# Estimates from a network trained on simulations for known or invented materials

Y₂C(101̄4)/LaSF(101) stack, fit 3 | ML-r²SCAN+rVV10 | interface dipole -0.99 eV
ScAlO₃(001)/BAs(110) stack, fit 2 | ML-r²SCAN+rVV10 | interface dipole -1.86 eV
P6/mmm SrAg5(11-21) on R-3m NaLuS2(10-14) | ML-r²SCAN+rVV10 | interface dipole 0.44 eV
NdOCl(001)/cubic Te(110) stack, fit 2 | ML-r²SCAN+rVV10 | interface dipole 0.19 eV
LaGaO₃(001)/NiSi₃P₄(100) stack | ML-r²SCAN+rVV10 | interface dipole -1.75 eV
Ta₂GaC(0001)/SrTa₂O₆(100) stack | ML-r²SCAN+rVV10 | interface dipole 1.66 eV
Cr₂O₃(011̄2)/Cd₂GeAs₄(001) stack | ML-r²SCAN+rVV10 | interface dipole -0.07 eV
NbRuSb(110)/SrF₂(111) stack | ML-r²SCAN+rVV10 | interface dipole 1.52 eV
CsCl(110)/BP(110) stack | ML-r²SCAN+rVV10 | interface dipole -0.48 eV
La₂SiO₅(010)/AlGa₃N₄(010) [wurtzite (11-20)] stack | ML-r²SCAN+rVV10 | interface dipole -1.12 eV
tetragonal MoO₂(100)/BeS(100) stack | ML-r²SCAN+rVV10 | interface dipole -0.07 eV
KNbO₃(100)/InGaAs₂(100) [zincblende (110)] stack, fit 2 | ML-r²SCAN+rVV10 | interface dipole -2.62 eV